Machine-learning estimates, not calculations

Task: estimate the estimated HSE06 result for W(i)^+3 in ZrO2 (P42/nmc) (tetragonal).
Answer: activation energy for migration 2.46 eV

Task: estimate the ML-estimated HSE06 result for a nearest-neighbor pair of N replacing an O atom and Ga at a Sc site in cubic Sc2O3.
Answer: binding energy in the neutral charge state 0.42 eV

Q: What does ML-estimated HSE give for sulfur substituting for silicon next to vanadium substituting for silicon in 4H-carborundum (P6_3mc)?
A: The binding energy (positive if they attract) (S_Si(0) + vanadium_Si(-1) → S_Si–vanadium_Si(-1)) is 0.56 eV.

Q: What does surrogate HSE06 give for the nearest-neighbour pair of interstitial F and a single Ga atom replacing Zn in wurtzite ZnO?
A: The binding energy (positive if they attract) (Ga_Zn(+1) + F_i(0) → Ga_Zn–F_i(+1)) is 0.06 eV.

Task: estimate the ML-estimated HSE06 result for the C_i defect with F at a site normally held by N as its nearest neighbour in wurtzite GaN (P63mc) (remark: shallow levels aren't counted).
Answer: E(+2/+1) − E_VBM 1.48 eV

Task: estimate the estimated HSE06 result for the +1 state of Si-site Nb with an adjacent Si vacancy in Si (diamond-cubic).
Answer: diffusion barrier 2.09 eV

Task: estimate the estimated HSE06 result for Ba on Ga's site next to F on As's site in zinc-blende GaAs (F-43m) (remark: shallow levels aren't counted).
Answer: transition level above valence band (+1/-1) 0.94 eV

Task: estimate the estimated HSE06 result for the nearest-neighbour configuration of the Mg_Cd substitutional defect and a single Te interstitial in zinc-blende CdTe (F-43m).
Answer: binding energy for all-neutral constituents 0.31 eV

Q: What does ML-r2SCAN give for Fe on C moving with a neighbouring V_C in charge state 0 in C (diamond-cubic)?
A: The rate-limiting migration barrier is 7.18 eV.

Task: estimate the ML-estimated HSE06 result for a single Si atom replacing Ga and a single Nb atom replacing Ga on neighbouring sites in InGaZnO4 (P2/m) (an ordered alloy).
Answer: fixed-charge binding energy for Nb_Ga(+2) + Si_Ga(+1) → Nb_Ga–Si_Ga(+3) -0.42 eV

Task: estimate the ML-HSE06 result for the first-neighbour pair formed by the S_O substitutional defect and the Y_Ga substitutional defect in β-Ga2O3 (remark: shallow levels aren't counted).
Answer: thermodynamic charge transition level (+4/+2) from the valence band 1.23 eV

Q: What does ML-HSE06 give for the Fe_Si-Nb_Si complex in β-Si3N4?
A: The energy gain upon Fe_Si(-1) + Nb_Si(0) → Fe_Si–Nb_Si(-1) is 1.07 eV.

Q: What does ML-predicted HSE06 give for a nitrogen atom occupying an oxygen site paired with substitutional tin on the hafnium sublattice in m-HfO2 (remark: shallow levels aren't counted)?
A: The transition level for -1/-3 relative to the VBM is 4.99 eV.

Task: estimate the estimated HSE06 result for the nearest-neighbour configuration of the B-on-La substitution and F substituting for O in rhombohedral LaAlO3 (R-3c) (remark: shallow levels aren't counted).
Answer: thermodynamic -1/-3 level above the valence band 5.12 eV

Task: estimate the ML-HSE06 result for a Cu interstitial beside an Y atom occupying a B site in cubic BN.
Answer: energy lowering upon pairing, Y_B(0) + Cu_i(+2) → Y_B–Cu_i(+2) 0.79 eV

Q: What does surrogate r2SCAN give for the +1 state of interstitially diffusing N in SnO (tetragonal)?
A: The energy barrier for diffusion (excluding formation) is 1.23 eV.

Task: estimate the ML-estimated HSE06 result for a nearest-neighbor pair of a H atom at an interstitial site and a vacant O site in alpha-quartz SiO2 (P3221) (remark: shallow levels aren't counted).
Answer: energy of the +3/+1 transition above the valence band top 1.3 eV

Task: estimate the ML-estimated HSE06 result for K at a site normally held by Ga and the Se-on-As substitution on neighbouring sites in CuAu-I ordered InGaAs2 (an ordered alloy) (remark: shallow levels aren't counted).
Answer: 0/-1 ionization level above the VBM 0.13 eV

Task: estimate the ML-estimated HSE06 result for the Co_Ge-V_Ge pair in the +1 charge state in Ge (diamond-cubic).
Answer: long-range migration barrier 1.11 eV

Task: estimate the surrogate HSE06 result for the Y_Al substitutional defect and a single Si atom replacing O side by side in α-Al2O3 (remark: shallow levels aren't counted).
Answer: transition level above valence band (-1/-2) 5.18 eV

Q: What does estimated HSE06 give for Hf on the In site next to a Cl interstitial in cubic In2O3?
A: The neutral-state association energy is -0.2 eV.

Task: estimate the estimated HSE06 result for C on W's site next to Re on W's site in 2H-WSe2.
Answer: binding energy (positive if they attract) (C_W(-1) + Re_W(+1) → C_W–Re_W(0)) 0.45 eV

Q: What does ML-predicted r2SCAN give for the interstitial In atom with charge +1 in BeO (P63mc) (wurtzite)?
A: The hopping barrier for long-range diffusion is 0.83 eV.

Q: What does estimated r2SCAN give for vacancy-assisted Ti on Zn sites (with V_Zn) in the -3 charge state in ZnSe (F-43m) (zinc-blende)?
A: The migration barrier is 1.48 eV.

Task: estimate the ML-estimated HSE06 result for the Si_O substitutional defect with a single Si atom replacing La as its nearest neighbour in hexagonal La2O3 (P-3m1).
Answer: complex binding energy, Si_La(+1) + Si_O(+6) → Si_La–Si_O(+7) 1.11 eV

Task: estimate the ML-predicted HSE06 result for a vacant Si site and C occupying one Ge site on neighbouring sites in zinc-blende SiGe (an ordered alloy).
Answer: charge-conserving binding energy for C_Ge(0) + v_Si(+1) → C_Ge–v_Si(+1) 0.19 eV

Q: What does ML-estimated HSE06 give for In on Al's site next to interstitial Cl in w-AlN?
A: The defect-pair binding energy for In_Al(0) + Cl_i(+1) → In_Al–Cl_i(+1) is 0.07 eV.

Q: What does surrogate HSE06 give for F on O's site next to Sn on Ge's site in quartz-type GeO2?
A: The binding energy with pair and constituents neutral is 0.88 eV.

Task: estimate the ML-predicted HSE06 result for a complex of a single Ti atom replacing Si and Ba on the Zr sublattice at nearest-neighbour separation in zircon (ZrSiO4).
Answer: binding energy associated with Ba_Zr(+1) + Ti_Si(+1) → Ba_Zr–Ti_Si(+2) 0.25 eV

Task: estimate the surrogate HSE06 result for the In_Hf-Hf_i complex in HfZrO4 (Pc) (an ordered alloy) (remark: shallow levels aren't counted).
Answer: transition level for 0/-1 relative to the VBM 4.68 eV